Surrogate-model predictions for materials that may not exist (not calculations).

Compound	Symmetry	Functional	Remark	Result
SrRhZnY2	P4/nmm	ML-r2SCAN meta-GGA	-	imaginary part of the interband dielectric function at 2 eV 12.4
W2Te3	P2_1/m	ML-r2SCAN meta-GGA	-	ρλ 79 ×10⁻¹⁶ Ω m²
YSi/H-terminated diamond(110) stack	-	ML-r2SCAN with HSE06 band edges	this method failed a lab check	φBp 1.14 eV
TlInBrAt	R3m	ML-r2SCAN+rVV10	-	c-axis electron effective mass 0.31 m_e
Li2Si10H10	P6422	ML-r2SCAN meta-GGA	-	highest longitudinal piezoelectric coefficient g 9 mV m/N
YHf6ScN10	R3	ML-r2SCAN meta-GGA	-	predicted lowest direct bandgap 1.84 eV
Ba2TiF6	P2_1	ML-r2SCAN+U+rVV10	-	average phonon frequency 214 cm⁻¹
TaSnAsS3	R-3m	ML-r2SCAN+rVV10	-	12 component of the elastic stiffness tensor in Voigt notation 38 GPa